Machine-learning estimates, not calculations

P63/mmc TaS2(0001) on P63mc CdSe(0001)B
functional: surrogate r2SCAN+rVV10
remark: this method failed a lab check: work of separation
work of separation: 0.41 J/m^2

tetragonal MnPt(001)/cubic HfIr3(111) interface
functional: surrogate r2SCAN+rVV10
work of separation: 4.68 J/m^2

hexagonal Zr(10-10)/hexagonal FeSn(10-10) interface
functional: surrogate r2SCAN+rVV10
work of separation: 3.22 J/m^2

P63/mmc NiAs(10-10) on Fm-3m Li2S(111)
functional: surrogate r2SCAN+rVV10
remark: this method failed a lab check: work of separation
work of separation: 0.42 J/m^2

hexagonal Sc5Ge3(10-10)/hexagonal La(0001) interface
functional: surrogate r2SCAN+rVV10
work of separation: 2.13 J/m^2

diamond-type C(110)–K(110) interface
functional: surrogate r2SCAN+rVV10
remark: this method failed its lab check
work of separation: 1.35 J/m^2

YVO4(110)–CuPd(110) interface
functional: surrogate r2SCAN+rVV10
remark: this method failed a lab check: a work of adhesion's change between two substrates
work of separation: 0.83 J/m^2

P-6m2 NbN(10-10) on R-3m Ti8C5(01-12)
functional: surrogate r2SCAN+rVV10
work of separation: 2.48 J/m^2